| Crystal | Symmetry | Theory | Interband part of Im ε(ω) at a photon energy of 5 eV |
|---|---|---|---|
| SrLa₂C₃ | Fmmm, no. 69 | ML-r²SCAN | 4.42 |
| Mg2Ir2Ge | C2/c | ML-r²SCAN | 8.44 |
| Mg4ZrZn5 | P4/mmm | ML-r²SCAN | 2.99 |
| RuNi₂Mg₃ | P4/mmm, no. 123 | ML-r²SCAN | 5.48 |
| Zr2Pt2Ga | P4/mbm | ML-r²SCAN | 10.4 |
| Ta6NSe3S2 | C2/m | ML-r²SCAN | 8.6 |
| ZnRuSr₂C | Pmn2₁, no. 31 | ML-r²SCAN | 3.40 |
| Sn₄Pd₃ScLa₂ | P4̄m2, no. 115 | ML-r²SCAN | 7.85 |
| Au₂Ni₂Co₂LaCa | P4mm, no. 99 | ML-r²SCAN | 5.77 |
| Zn₈Ca₂₁Ge₁₂Sb₇ | Fm3̄m, no. 225 | ML-r²SCAN | 7.02 |
| CsUTl4Te7PtAu3 | P4/nmm | ML-r²SCAN | 7.44 |
| Sr3Ag2In4 | C2/m | ML-r²SCAN | 4.03 |
| Cu₄Sr₂GeSb₃ | P4̄m2, no. 115 | ML-r²SCAN | 7.52 |
| NbTi₂C₂ | C2/c, no. 15 | ML-r²SCAN | 10.6 |
| Ti₇Sc₂SrN₇ | Fmmm, no. 69 | ML-r²SCAN | 6.15 |
| Na3CaTa6Mn2In4 | I4/mmm | ML-r2SCAN+rVV10 | 7.04 |
| Cu₂Pt₃Pd | P3̄m1, no. 164 | ML-r²SCAN | 4.83 |
| Pd₂Ti₂Sr | R3̄, no. 148 | ML-r²SCAN | 7.54 |
| NaLa | Cmcm | ML-r²SCAN | 1.99 |
| Hf8Zn3Co6CuPt6 | Pm | ML-r²SCAN | 11.0 |
| Y₂Sc₁₂Zn₄Si₄Pd | F4̄3m, no. 216 | ML-r²SCAN | 7.96 |
| Co3PbB | Pm-3m | ML-r²SCAN | 11.4 |
| Sr2MgAu | Pcca | ML-r²SCAN | 3.02 |
| V₃Ta₃Si₂As | P3m1, no. 156 | ML-r²SCAN | 10.7 |